Within ML-r²SCAN+rVV10, amorphous Al0.94Zr0.06O0.749N0.521 (remark: a learned potential made the glass) is found to have a formation energy of -2.41 eV/atom. Within ML-r²SCAN+rVV10, amorphous Si61Pd19Hf14P6 oxide (remark: a learned potential made the glass) is found to have a formation energy of -2.75 eV/atom.